Machine-learning estimates, not calculations

According to estimated r2SCAN+rVV10, orthorhombic Zr3AlN(021) on B1 HoN(100) (remark: this method failed a lab check: work of separation) has a work of separation of 2.52 J/m². At the estimated r2SCAN+rVV10 level, hexagonal ScTe(10-10) on hexagonal Be(0001) shows a work of separation of 0.88 J/m².